Rough figures, taken from calculations and perturbed at random

- α-Al2O3 (R-3c), nearest-neighbor pair of substitutional N on the O sublattice and a N_O substitution: approximate HSE06 binding energy (positive if they attract) (between neutral defects) 0.76 eV